Approximate values: calculated results with some random noise added.

For the MgSe(100)/ZnSnSb₂(100) heterointerface, we find the approximate r2SCAN+rVV10 with HSE06 band edges band offset VBM(MgSe) − VBM(ZnSnSb₂) to be -1.60 eV.
The band offset VBM(In₂O₃) − VBM(RuGe) for the In₂O₃(110)/RuGe(110) heterointerface, according to approximate r2SCAN+rVV10 with HSE06 band edges, is -3.4 eV.
For the band offset VBM(AgAlTe₂) − VBM(Ba₂Bi₂O₅) of the AgAlTe₂(101)/Ba₂Bi₂O₅(101̄) heterointerface, approximate r2SCAN+rVV10 with HSE06 band edges yields 0.51 eV.
The band offset VBM(Ca₃PN) − VBM(TlSbTe₂) for the Ca₃PN(110)/TlSbTe₂(101̄4) heterointerface, according to approximate r2SCAN+rVV10 with HSE06 band edges, is 0.3 eV.
Approximate r2SCAN+rVV10 with HSE06 band edges | Fm-3m CdO(100) on I-42d AgAlTe2(101) | band offset VBM(CdO) − VBM(AgAlTe₂) | -1.3 eV
The band offset VBM(CaZn₂As₂) − VBM(PtP₂) for the CaZn₂As₂(101̄1)/PtP₂(100) heterointerface, according to approximate r2SCAN+rVV10 with HSE06 band edges, is about 0.6 eV.
In the case of the SrIn₂O₄(001)/Cs₂HgO₂(001) heterointerface, the band offset VBM(SrIn₂O₄) − VBM(Cs₂HgO₂) from approximate r2SCAN+rVV10 with HSE06 band edges is -0.49 eV.
For a system consisting of F-43m AlP(100) on I-42m Cu2ZnGeS4(001), the approximate r2SCAN+rVV10 with HSE06 band edges band offset VBM(AlP) − VBM(Cu₂ZnGeS₄) is about 0.4 eV.
Note on the P(010)/GaAs(110) heterointerface: band offset VBM(P) − VBM(GaAs) with approximate r2SCAN+rVV10 with HSE06 band edges is 0.44 eV.
Applied to the InSe(0001) (P6̄m2)/trigonal La₂O₃(0001) heterointerface, approximate r2SCAN+rVV10 with HSE06 band edges gives the band offset VBM(InSe) − VBM(La₂O₃) as 0.9 eV.
For the GeSe(100)/BaO(100) heterointerface, approximate r2SCAN+rVV10 with HSE06 band edges gives the band offset VBM(GeSe) − VBM(BaO) as 0.7 eV.
Within the approximate r2SCAN+rVV10 with HSE06 band edges approximation, the band offset VBM(MgTiO₃) − VBM(HfZrO₄) for the MgTiO₃(011̄2)/monoclinic HfZrO₄(102̄) [ferroelectric hafnia (210)] heterointerface takes the value -0.2 eV.
Approximate r2SCAN+rVV10 with HSE06 band edges puts the band offset VBM(CuPN₂) − VBM(LiI) for the CuPN₂(110)/LiI(110) heterointerface at 0.59 eV.
The value we adopt for the approximate r2SCAN+rVV10 with HSE06 band edges band offset VBM(HfO₂) − VBM(HfZrO₄) of the HfO₂(010) (Pbca)/monoclinic HfZrO₄(001) [ferroelectric hafnia (100)] heterointerface is about -0.44 eV.
